Estimates for ideal, clean interfaces

{"formula": "cubic GeTe (100) grown on trigonal TiS2 (0001)", "xc": "surrogate r2SCAN+rVV10", "work of separation [J/m²]": 0.47}
{"formula": "D0a Cu3Al (021) grown on D03-ordered Fe3Al (100)", "xc": "surrogate r2SCAN+rVV10", "work of separation [J/m²]": 3.33}
{"formula": "rhombohedral Sb (0001) grown on tetragonal Ti5Te4 (110)", "xc": "surrogate r2SCAN+rVV10", "work of separation [J/m²]": 0.46}
{"formula": "interface between RuAl (110) and WSi2 (001)", "xc": "surrogate r2SCAN+rVV10", "remark": "this method has passed no lab check, and failed one on pairs that react", "work of separation [J/m²]": 4.24}
{"formula": "Ir(001) on YAlO3(010) (orthorhombic perovskite structure)", "xc": "surrogate r2SCAN+rVV10", "remark": "this method failed a lab check: a work of adhesion's change between two substrates", "work of separation [J/m²]": 2.35}
{"formula": "MgCu2-type HfMo2 (100) grown on tetragonal VNi3 (001)", "xc": "surrogate r2SCAN+rVV10", "work of separation [J/m²]": 4.84}
{"formula": "interface between Be (0001) and ThO2 (111)", "xc": "surrogate r2SCAN+rVV10", "remark": "this method failed a lab check: a work of adhesion's change between two substrates", "work of separation [J/m²]": 1.04}
{"formula": "hexagonal PrBr3 (10-10) grown on rhombohedral Te4O9 (0001)", "xc": "surrogate r2SCAN+rVV10", "work of separation [J/m²]": 0.22}
{"formula": "antiferroelectric PbZrO3 (001) grown on tetragonal AcOCl (001)", "xc": "surrogate r2SCAN+rVV10", "work of separation [J/m²]": 0.81}
{"formula": "P-6m2 MoP(10-11) on Fm-3m CoSi2(111)", "xc": "surrogate r2SCAN+rVV10", "work of separation [J/m²]": 3.13}
{"formula": "interface between Al (001) and diamond-type C (110)", "xc": "surrogate r2SCAN+rVV10", "remark": "this method failed its lab check", "work of separation [J/m²]": 4.17}
{"formula": "interface between K (110) and baddeleyite-type HfO2 (−111)", "xc": "surrogate r2SCAN+rVV10", "remark": "this method failed a lab check: a work of adhesion's change between two substrates", "work of separation [J/m²]": 0.64}
{"formula": "body-centered cubic Na (111) grown on rhombohedral InSe (0001)", "xc": "surrogate r2SCAN+rVV10", "remark": "this method failed a lab check: work of separation", "work of separation [J/m²]": 0.54}
{"formula": "tetragonal ZrS (001) grown on cubic SrTl (100)", "xc": "surrogate r2SCAN+rVV10", "work of separation [J/m²]": 0.99}
{"formula": "cubic Ir (100) grown on CsCl-type TiTc (110)", "xc": "surrogate r2SCAN+rVV10", "work of separation [J/m²]": 6.19}
{"formula": "bcc Cr (100) grown on fcc Cu (111)", "xc": "surrogate r2SCAN+rVV10", "work of separation [J/m²]": 2.85}
{"formula": "P6322 Ni3N(0001) on P63/mmc RhTe(10-10)", "xc": "surrogate r2SCAN+rVV10", "work of separation [J/m²]": 2.27}
{"formula": "rhombohedral Bi (0001) grown on rhombohedral NaN3 (01-12)", "xc": "surrogate r2SCAN+rVV10", "remark": "this method failed a lab check: work of separation", "work of separation [J/m²]": 0.22}
{"formula": "NaCl-type InTe (110) grown on hexagonal Ti2InN (0001)", "xc": "surrogate r2SCAN+rVV10", "work of separation [J/m²]": 2.73}
{"formula": "Fd-3m Bi2Ir2O7(110) on P21/m HfSe3(10-1)", "xc": "surrogate r2SCAN+rVV10", "remark": "this method failed a lab check: work of separation", "work of separation [J/m²]": 1.16}
{"formula": "hexagonal ZrB2 (11-20) grown on cubic PdCu3 (100)", "xc": "surrogate r2SCAN+rVV10", "work of separation [J/m²]": 4.06}
{"formula": "P-62m Pt2Ge(10-10) on Im-3m Mo(100)", "xc": "surrogate r2SCAN+rVV10", "work of separation [J/m²]": 4.76}
{"formula": "monoclinic Nb6C5 (021) grown on trigonal Ac2O3 (0001)", "xc": "surrogate r2SCAN+rVV10", "remark": "this method failed a lab check: work of separation", "work of separation [J/m²]": 1.72}
{"formula": "interface between Os (0001) and PtCoO2 (11−20)", "xc": "surrogate r2SCAN+rVV10", "remark": "this method has passed no lab check, and failed one on pairs that react", "work of separation [J/m²]": 3.04}
{"formula": "Hf(0001) on BN(110) (zinc blende structure)", "xc": "surrogate r2SCAN+rVV10", "remark": "this method failed its lab check", "work of separation [J/m²]": 2.8}
{"formula": "tetragonal CoPt (100) grown on cubic Fe (110)", "xc": "surrogate r2SCAN+rVV10", "work of separation [J/m²]": 4.39}
{"formula": "L12 Ni3Si (111) grown on corundum-type Cr2O3 (0001)", "xc": "surrogate r2SCAN+rVV10", "remark": "this method failed a lab check: work of separation", "work of separation [J/m²]": 1.86}
{"formula": "α-Ti3AlC2 (0001) grown on β-Ta2N (10-10)", "xc": "surrogate r2SCAN+rVV10", "work of separation [J/m²]": 4.13}
{"formula": "Fd-3m YNi2(110) on P63/mcm Ti5Si3(10-10)", "xc": "surrogate r2SCAN+rVV10", "work of separation [J/m²]": 4.1}
{"formula": "tetragonal AgAlSe2 (101) grown on orthorhombic YCuS2 (100)", "xc": "surrogate r2SCAN+rVV10", "work of separation [J/m²]": 0.51}
{"formula": "hexagonal Hf5Si3 (10-10) grown on orthorhombic SrSn (111)", "xc": "surrogate r2SCAN+rVV10", "work of separation [J/m²]": 2.12}
{"formula": "cubic AuZn (100) grown on tetragonal MoSi2 (001)", "xc": "surrogate r2SCAN+rVV10", "work of separation [J/m²]": 3.01}